ML estimates for known or invented materials (not simulated directly):

crystal	symmetry	case	theory	remark	result
monoclinic Cu5RuO4	No. 11	(1 0 0) slab	ML-r2SCAN meta-GGA	-	specific surface energy 0.62 J m⁻²
Ga0.875In0.125As/AlP0.75As0.25 heterojunction, strained to AlP (001)	-	-	ML-HSE06 with spin–orbit coupling	this method failed a lab check	valence band offset of the first layer with respect to the second layer 1.17 eV
Sn(100) on Ga2O3(01−12) (corundum structure)	-	-	ML-r2SCAN+rVV10 with HSE06 band edges	-	φ_Bn 0.93 eV
orthorhombic KBeAlAsP	No. 44	-	ML-HSE06 hybrid DFT	-	estimated band gap 1.84 eV
monoclinic Na2HgS2	No. 14	antisite mercury on the sulfur sublattice	ML-HSE06 hybrid DFT	further charges may be stable	acceptor ionization energy (0/-1) 2.43 eV
tetragonal BiSnSbO6	No. 102	temperature: 300	ML-r2SCAN meta-GGA	-	isotropic average of the lattice thermal conductivity tensor at room temperature without isotopic disorder (phonon Boltzmann equation, r2SCAN meta-GGA) 7.8 W/(m K)
AgGaS2	Pnma	-	ML-HSE06 hybrid DFT	-	clamped-ion dielectric permittivity ε(∞) 5.92
hexagonal C	No. 194	dilute substitutional oxygen impurity	ML-r2SCAN+rVV10	-	enthalpy of dissolution of the solute from its elemental form 3.23 eV
RhPb2 on In2AsP(110)	-	-	ML-r2SCAN meta-GGA	-	interfacial energy 0.50 J m⁻²
tetragonal YAsO4	No. 88	arsenic vacancy	ML-r2SCAN with HSE06 band edges	further charges may be stable	acceptor ionization energy (0/-1) 3.05 eV
monoclinic SrSn2Cl6·5H2O	No. 15	(1 0 -1) slab, from the bulk band edges	ML-r2SCAN meta-GGA	-	VBM depth below vacuum 6.61 eV
Cs2BiPaO6	Fm-3m	-	ML-HSE06 hybrid DFT	-	formation energy from the elements -2.06 eV atom⁻¹
orthorhombic Ti3AlN	No. 63	-	ML-HSE06 hybrid DFT	-	estimated band gap 0.00 eV
NiSi2 on 6H-SiC(0001)	-	-	ML-r2SCAN meta-GGA	-	interfacial energy 1.57 J m⁻²
monoclinic Sr2TbTaO6	No. 14	(1 1 -3) slab	an ML model of the study of adsorption in HSE06+D4 (starting from r2SCAN+rVV10's structures)	-	E_ads of CO (HSE06+D4) -0.84 eV
In(101)/BaF2(111) interface	-	-	ML-r2SCAN+rVV10 with HSE06 band edges	-	φ_Bn 3.01 eV